Estimated by a model fitted to DFT

Calculations on the Zn_C–V_C complex carrying total charge +2 in 4H-SiC with ML-predicted r2SCAN yield a migration enthalpy of 4.23 eV. Calculations on mobile interstitial Be [+2] in Cu2O (cuprite) with ML-estimated r2SCAN yield a migration barrier of 0.58 eV.